{"formula": "Gd5Pd2Al2", "sg": "No. 55", "xc": "ML-r²SCAN", "ρ0λ product [×10⁻¹⁶ Ω m²]": 34.6}
{"formula": "Sc3P", "sg": "No. 62", "xc": "ML-r²SCAN", "ρ0λ product [×10⁻¹⁶ Ω m²]": 57.5}
{"formula": "La6O3MnS2", "sg": "No. 1", "xc": "ML-r²SCAN", "ρ0λ product [×10⁻¹⁶ Ω m²]": 53.4}
{"formula": "Y2Ru2Pt2B", "sg": "C2/m", "xc": "ML-r²SCAN", "ρ0λ product [×10⁻¹⁶ Ω m²]": 18.2}
{"formula": "Ta2Hf3N4", "sg": "P-3m1", "xc": "ML-r²SCAN", "ρ0λ product [×10⁻¹⁶ Ω m²]": 13.5}
{"formula": "RhZn2Ge2", "sg": "No. 15", "xc": "ML-r²SCAN", "ρ0λ product [×10⁻¹⁶ Ω m²]": 19.7}
{"formula": "Y3Ag4Cu4O2", "sg": "I4/mmm", "xc": "ML-r²SCAN", "ρ0λ product [×10⁻¹⁶ Ω m²]": 20.6}
{"formula": "Ta2AlGa3", "sg": "No. 62", "xc": "ML-r²SCAN", "ρ0λ product [×10⁻¹⁶ Ω m²]": 30.5}
{"formula": "Zr2ScPd3Sn4", "sg": "No. 115", "xc": "ML-r²SCAN", "ρ0λ product [×10⁻¹⁶ Ω m²]": 34.9}
{"formula": "Mg2VNi9", "sg": "No. 123", "xc": "ML-r²SCAN", "ρ0λ product [×10⁻¹⁶ Ω m²]": 18.1}
{"formula": "MgTiAl2", "sg": "No. 123", "xc": "ML-r²SCAN", "ρ0λ product [×10⁻¹⁶ Ω m²]": 21.0}
{"formula": "Sr3Ca9InGa3Pd12", "sg": "No. 107", "xc": "ML-r²SCAN", "ρ0λ product [×10⁻¹⁶ Ω m²]": 27.0}
{"formula": "PtAu2In6", "sg": "No. 71", "xc": "ML-r²SCAN", "ρ0λ product [×10⁻¹⁶ Ω m²]": 11.4}
{"formula": "La2NiSc7", "sg": "No. 109", "xc": "ML-r²SCAN", "ρ0λ product [×10⁻¹⁶ Ω m²]": 31.8}
{"formula": "La2Sc15In2", "sg": "No. 166", "xc": "ML-r²SCAN", "ρ0λ product [×10⁻¹⁶ Ω m²]": 39.3}
{"formula": "CaHfTiBe5BRh2", "sg": "P4/mmm", "xc": "ML-r²SCAN", "ρ0λ product [×10⁻¹⁶ Ω m²]": 17.2}
{"formula": "Hf3Se", "sg": "No. 62", "xc": "ML-r²SCAN", "ρ0λ product [×10⁻¹⁶ Ω m²]": 32.2}
{"formula": "HgMg4Au15", "sg": "No. 123", "xc": "ML-r²SCAN", "ρ0λ product [×10⁻¹⁶ Ω m²]": 11.1}
{"formula": "Yb9Ta6Ga5Sb2C3", "sg": "Pm-3m", "xc": "ML-r²SCAN", "ρ0λ product [×10⁻¹⁶ Ω m²]": 32.9}
{"formula": "Ba4La2Mg12Zn3Pt9", "sg": "R-3", "xc": "ML-r²SCAN", "ρ0λ product [×10⁻¹⁶ Ω m²]": 26.5}
{"formula": "ScNiPtAl", "sg": "No. 216", "xc": "ML-r²SCAN", "ρ0λ product [×10⁻¹⁶ Ω m²]": 15.1}
{"formula": "Mn6PdRh5", "sg": "Immm", "xc": "ML-r²SCAN", "ρ0λ product [×10⁻¹⁶ Ω m²]": 13.6}
{"formula": "Ac6Ir2N", "sg": "No. 14", "xc": "ML-r²SCAN", "ρ0λ product [×10⁻¹⁶ Ω m²]": 41.0}
{"formula": "NaMg4Zn2", "sg": "No. 165", "xc": "ML-r²SCAN", "ρ0λ product [×10⁻¹⁶ Ω m²]": 13.9}